Estimated by a model fitted to DFT

At the estimated r²SCAN+rVV10 level, the BaSnO3(110)/Xe(100) interface shows a work of separation of 0.17 J/m².

According to estimated r²SCAN+rVV10, the CuS(0001)/Rb2PbCl6(111) interface (remark: this method failed a lab check: work of separation) has a work of separation of 0.86 J/m².

According to estimated r²SCAN+rVV10, the In(101)/TaB(111) interface has a work of separation of 2.39 J/m².

According to estimated r²SCAN+rVV10, the Rh(100)/CaZnF4(001) interface (remark: this method failed a lab check: work of separation) has a work of separation of 0.67 J/m².

At the estimated r²SCAN+rVV10 level, P4/mmm Ba2Nb5O9(001) on F-43m GaSb(110) (remark: this method failed a lab check: work of separation) shows a work of separation of 0.7 J/m².

At the estimated r²SCAN+rVV10 level, the SrSn(010)/rhombohedral Ga2O3(10-11) interface (remark: this method failed a lab check: work of separation) shows a work of separation of 1.45 J/m².

At the estimated r²SCAN+rVV10 level, the YB2(11-20)/CuGaSe2(110) interface (remark: this method failed a lab check: work of separation) shows a work of separation of 2.05 J/m².

At the estimated r²SCAN+rVV10 level, the Th(100)/α-W(110) interface shows a work of separation of 3.57 J/m².

At the estimated r²SCAN+rVV10 level, the Te(10-10)/Cu2HgSiTe4(110) interface shows a work of separation of 0.4 J/m².

According to estimated r²SCAN+rVV10, Pm-3m LuPd(100) on R-3m PtCoO2(01-12) has a work of separation of 3.95 J/m².

At the estimated r²SCAN+rVV10 level, ε-TaN-type TaN(11−20) with an Y(0001) overlayer (remark: this method has passed no lab check, and failed one on pairs that react) shows a work of separation of 3.42 J/m².

At the estimated r²SCAN+rVV10 level, the Co2B(101)/TaS3(10-1) interface shows a work of separation of 1.49 J/m².

According to estimated r²SCAN+rVV10, the ScNbO4(110)/Sr3BiN(110) interface has a work of separation of 1.26 J/m².

According to estimated r²SCAN+rVV10, the Pd3B(110)/AuSn4(110) interface has a work of separation of 2.47 J/m².

At the estimated r²SCAN+rVV10 level, Fm-3m Li2S(111) on I-42d AgAlSe2(101) shows a work of separation of 0.39 J/m².

According to estimated r²SCAN+rVV10, the Pt(110)/Nb5Si3(110) interface has a work of separation of 5.49 J/m².